Estimates, from a fitted model

For each compound: ML-estimated heat of formation [eV/atom]; ML-estimated volume modulus [GPa]; ML-estimated melting point [kelvin]; ML-estimated total thermal conductivity [W/(cm K)]
Te0.97Se0.03: -0.02 19.7 670 0.0143
VGa2: -0.21 110 1300 0.054
Co2NbSi: -0.50 225 1900 0.196
Ce3Sn11: -0.52 58 1300 0.217
Ge5Co2: -0.14 132 1100 0.121
Y2Te3: -1.61 39.1 1800 0.0169
LiK2BrO: -1.74 25.9 890 0.0129
Bi3Sr5: -0.98 33.5 1600 0.0109